{"formula": "Ru₃VB", "sg": "Pm3̄m", "case": "(310) slab", "xc": "ML-DFT-r2SCAN", "electron work function [eV]": 4.54}